| compound | symmetry | functional | volume-normalized absorption cross section of a small nanosphere in water (700–1350 nm) [μm²/μm³] |
|---|---|---|---|
| LaIr3Mn | I4mm | ML-r2SCAN meta-GGA | 3.47 |
| Ca2Y11Mg3In3Pd3Pt10 | Imm2 | ML-r2SCAN meta-GGA | 6.18 |
| Ni20Ir3B6 | Fm-3m | ML-r2SCAN meta-GGA | 3.95 |
| SrNi2ZnSi2 | P-3m1 | ML-r2SCAN meta-GGA | 5.79 |
| Fe4Cu | I4/m | ML-r2SCAN meta-GGA | 5.52 |
| Sc4CoZn | F-43m | ML-r2SCAN meta-GGA | 4.78 |
| ordered IrSb2.5As0.5 | C2/m | ML-r2SCAN meta-GGA | 2.10 |
| SnTe2 | P4/nmm | ML-r2SCAN+rVV10 | 5.02 |
| MgPt4Ga3 | P-1 | ML-r2SCAN meta-GGA | 5.44 |
| Y6Al6In4PdPt | P-62m | ML-r2SCAN meta-GGA | 4.45 |
| ordered HfGe0.5Si0.5 | Pmn21 | ML-r2SCAN meta-GGA | 4.91 |
| Al13Ni3Ge2Ru10Pt12 | R3m | ML-r2SCAN meta-GGA | 4.72 |
| Nb14AuGe | Cmmm | ML-r2SCAN meta-GGA | 3.25 |
| Ba2Mg3Ga | R-3m | ML-r2SCAN meta-GGA | 5.56 |
| Fe3B16IrW16 | Cmcm | ML-r2SCAN meta-GGA | 3.50 |
| Ce2CuGe6 | Amm2 | ML-r2SCAN meta-GGA | 3.84 |
| Y3Ga3IrTe2 | P-62m | ML-r2SCAN meta-GGA | 4.46 |
| CaMgCo2Cu2 | Imm2 | ML-r2SCAN meta-GGA | 5.06 |
| VMo5Mn4 | P4/mmm | ML-r2SCAN meta-GGA | 3.43 |
| Ca4AuBiO | I4mm | ML-r2SCAN meta-GGA | 10.8 |
| Zr3NbPt3 | C2/m | ML-r2SCAN meta-GGA | 4.42 |
| MgRhSn4 | I4/mcm | ML-r2SCAN meta-GGA | 3.66 |
| HfNbZn4 | F-43m | ML-r2SCAN meta-GGA | 5.10 |
| Ti8Pd2Y | C2/m | ML-r2SCAN meta-GGA | 4.25 |
| Hf2Ni3 | Fdd2 | ML-r2SCAN meta-GGA | 4.07 |
| Nb8Ru | I4/mmm | ML-r2SCAN meta-GGA | 3.60 |
| Co2TeSi | Fm-3m | ML-r2SCAN meta-GGA | 6.40 |
| SnPt2Co | P4/mmm | ML-r2SCAN meta-GGA | 2.91 |
| Sr2PtZnS | P21/m | ML-r2SCAN meta-GGA | 10.8 |
| Hf6Ga4SnPt27 | I-4m2 | ML-r2SCAN meta-GGA | 3.07 |
| MgCo2N2 | I4/mcm | ML-r2SCAN meta-GGA | 5.33 |
| Ti6CAs5 | C2/m | ML-r2SCAN meta-GGA | 6.01 |